> what's the room-temperature ML-estimated bulk modulus of Br2 Na4 O6 Te1?
35.1 GPa
> what's the room-temperature ML-estimated band gap of Ag4 Bi1 Ta1 Te6?
0.76 eV